Machine-learning estimates, not calculations

| Crystal | Theory | Remark | Work of separation [J/m²] |
|---|---|---|---|
| ε-TaN-type TaN(11−20) with a Sr(001) overlayer | ML-predicted r²SCAN+rVV10 | this method has passed no lab check, and failed one on pairs that react | 1.9 |
| BiTi8O7(010) [Cmmm] deposited on YSi2(101) [I4_1/amd] | ML-predicted r²SCAN+rVV10 | - | 1.57 |
| R-3m PtCoO2(0001) on Pnma LaInO3(001) | ML-predicted r²SCAN+rVV10 | this method failed a lab check: work of separation | 3.15 |
| LiGa(100) [Fd-3m] deposited on ZrO2(100) [P4_2/nmc] | ML-predicted r²SCAN+rVV10 | this method failed a lab check: work of separation | 1.21 |
| Pt2Ge(11-21) [P-62m] deposited on TiAl(101) [P4/mmm] | ML-predicted r²SCAN+rVV10 | - | 4 |
| Ti-ended Ti5Si3(10−11) with a La(001) overlayer | ML-predicted r²SCAN+rVV10 | this method has passed no lab check, and failed one on pairs that react | 2.56 |
| Pnma GeS(001) on P42/mnm GeO2(100) | ML-predicted r²SCAN+rVV10 | - | 0.42 |
| Ti2AlN(0001) [P6_3/mmc] deposited on FeNi3(110) [Pm-3m] | ML-predicted r²SCAN+rVV10 | - | 5.17 |
| Mo3Si(110) [Pm-3n] deposited on ZnWO4(010) [P2/c] | ML-predicted r²SCAN+rVV10 | this method failed a lab check: work of separation | 1.72 |
| RbDyS2(0001) [R-3m] deposited on K2PdCl4(100) [P4/mmm] | ML-predicted r²SCAN+rVV10 | - | 0.74 |
| P42/mnm MoO2(100) on I41/amd TiO2(101) | ML-predicted r²SCAN+rVV10 | this method failed a lab check: work of separation | 1.33 |
| Rh2P(110) [Fm-3m] deposited on BaMoO3(100) [Pm-3m] | ML-predicted r²SCAN+rVV10 | - | 2 |
| Fe(110) [Im-3m] deposited on MgH2(110) [P4_2/mnm] | ML-predicted r²SCAN+rVV10 | this method failed a lab check: work of separation | 2.26 |
| WC(10-11) [P-6m2] deposited on TiIr3(110) [Pm-3m] | ML-predicted r²SCAN+rVV10 | - | 5.99 |
| Ag(100) [Fm-3m] deposited on Sb2Te(0001) [P-3m1] | ML-predicted r²SCAN+rVV10 | - | 1.03 |
| Im-3m W(100) on R3c ZnSnO3(11-20) | ML-predicted r²SCAN+rVV10 | this method failed a lab check: work of separation | 3.75 |
| Al(100) [Fm-3m] deposited on TlInSe2(100) [I4/mcm] | ML-predicted r²SCAN+rVV10 | this method failed a lab check: work of separation | 0.45 |
| Re(0001) [P6_3/mmc] deposited on Ge2As2Te5(0001) [P-3m1] | ML-predicted r²SCAN+rVV10 | this method failed a lab check: work of separation | 1.79 |
| Y3Ge4(001) [Cmcm] deposited on YCrO3(001) [Pnma] | ML-predicted r²SCAN+rVV10 | this method failed a lab check: work of separation | 1.88 |
| WSi2(101) [I4/mmm] deposited on PdCoO2(01-12) [R-3m] | ML-predicted r²SCAN+rVV10 | - | 2.41 |
| IrO2(100) [P4_2/mnm] deposited on Re(10-10) [P6_3/mmc] | ML-predicted r²SCAN+rVV10 | - | 4.52 |
| Bi2O3(010) [P2_1/c] deposited on HfSe2(0001) [P-3m1] | ML-predicted r²SCAN+rVV10 | - | 0.22 |
| Bi(0001) [R-3m] deposited on GaAs(111)B [F-43m] | ML-predicted r²SCAN+rVV10 | this method failed a lab check: work of separation | 0.58 |
| TiW(110) [Fd-3m] [bcc (110)] deposited on Co2FeAl(110) [Fm-3m] | ML-predicted r²SCAN+rVV10 | - | 5.07 |
| InP(110) [F-43m] deposited on CuAlTe2(001) [I-42d] | ML-predicted r²SCAN+rVV10 | - | 0.8 |
| P63/mmc Ta3AlC2(0001) on P63/mmc Zr(0001) | ML-predicted r²SCAN+rVV10 | - | 4.49 |
| Cu2GeTe3(101) [Imm2] deposited on CaO2H2(0001) [P-3m1] | ML-predicted r²SCAN+rVV10 | this method failed a lab check: work of separation | 0.3 |
| VN(100) [Fm-3m] deposited on ThTe(111) [Pm-3m] | ML-predicted r²SCAN+rVV10 | - | 1.94 |
| CaZnF4(101) [I4_1/a] deposited on YCuS2(100) [Pnma] | ML-predicted r²SCAN+rVV10 | - | 1.18 |
| Fm-3m LaSe(100) on R-3c IrF3(10-11) | ML-predicted r²SCAN+rVV10 | this method failed a lab check: work of separation | 3.81 |
| TiW(110) [Fd-3m] [bcc (110)] deposited on Ru5Si3(110) [Pbam] | ML-predicted r²SCAN+rVV10 | - | 5.13 |
| AuZn(110) [Pm-3m] deposited on BaHBr(001) [P4/nmm] | ML-predicted r²SCAN+rVV10 | this method failed a lab check: work of separation | 0.49 |